Q: What does ML-r2SCAN give for ZnSiP2 [P1]?
A: The high-frequency relative permittivity is 9.7.

Task: estimate the ML-r2SCAN result for La2AsCl3 [Pbcn].
Answer: clamped-ion permittivity ε∞ computed with the r2SCAN functional 6.02

Q: What does ML-HSE06 give for Sr3CaCu2O6 (strontium calcium copper oxide) [Cm]?
A: The high-frequency relative permittivity is 4.20.

Q: What does ML-HSE06 give for BaZn2Hg3S6 (barium zinc mercury sulfide) [Imm2]?
A: The high-frequency relative permittivity is 6.08.

Q: What does ML-HSE06 give for AgZnInF6 (silver zinc indium fluoride) [P-31c]?
A: The high-frequency relative permittivity is 2.24.

Task: estimate the ML-r2SCAN result for intermetallic Zr2Pd2InBi [I-42d].
Answer: high-frequency relative permittivity 21.2

Q: What does ML-r2SCAN give for NaCa2Mg4Al3Ag2Te12 [I-42m]?
A: The clamped-ion permittivity ε∞ computed with the r2SCAN functional is 5.79.

Q: What does ML-r2SCANh give for SrLaAs4F7 [Amm2]?
A: The high-frequency relative permittivity is 4.96.

Task: estimate the ML-HSE06 result for LuZnGaO4 (lutetium zinc gallium oxide) [P2_12_12_1].
Answer: high-frequency relative permittivity 3.68

Task: estimate the ML-r2SCAN+U and HSE06 result for K3Nb2VO9 (potassium niobium vanadium oxide) [P-3m1].
Answer: high-frequency relative permittivity 5.53

Q: What does ML-r2SCAN give for RbSb2S4 [P-1]?
A: The clamped-ion permittivity ε∞ computed with the r2SCAN functional is 7.10.

Q: What does ML-HSE06 give for K2Te [Pnma]?
A: The high-frequency relative permittivity is 3.66.